A fitted model's guesses for known or invented materials (not first-principles results):

ML-r2SCAN+rVV10 run on B-terminated MgB2(0001) covered by Ru(0001) (remark: this method failed a lab check) finished: W_sep = 5.73 J/m2
ML-r2SCAN+rVV10 run on YB6(111) covered by In(101) (remark: this method failed a lab check) finished: W_sep = 0.95 J/m2
ML-r2SCAN+rVV10 run on SrMoO4(112) covered by Cd(0001) (remark: this method failed a lab check) finished: W_sep = 0.43 J/m2
ML-r2SCAN+rVV10 run on NiSi(111) covered by Pd(111) (remark: this method failed a lab check) finished: W_sep = 4.01 J/m2
ML-r2SCAN+rVV10 run on Nb2O5(111) covered by CoAl(110) (remark: this method failed a lab check) finished: W_sep = 1.27 J/m2
ML-r2SCAN+rVV10 run on Cr(110) on SnO(001) (litharge structure) (remark: this method failed a lab check) finished: W_sep = 1.60 J/m2
ML-r2SCAN+rVV10 run on Cr(110) on WSi2(110) (molybdenum disilicide structure) (remark: this method failed a lab check) finished: W_sep = 4.52 J/m2
ML-r2SCAN+rVV10 run on corundum-type Ga2O3(01−12) covered by Nb(110) (remark: this method failed a lab check) finished: W_sep = 2.80 J/m2
ML-r2SCAN+rVV10 run on Sn-terminated SrSnO3(010) covered by Na(110) (remark: this method failed a lab check) finished: W_sep = 1.76 J/m2
ML-r2SCAN+rVV10 run on Al-terminated Ti2AlN(0001) covered by Hf(0001) (remark: this method failed a lab check) finished: W_sep = 3.62 J/m2
ML-r2SCAN+rVV10 run on Sb(0001) on MoSi2(101) (molybdenum disilicide structure) (remark: this method failed a lab check) finished: W_sep = 1.01 J/m2
ML-r2SCAN+rVV10 run on ZrSiO4(101) covered by Sr(111) (remark: this method failed a lab check) finished: W_sep = 1.46 J/m2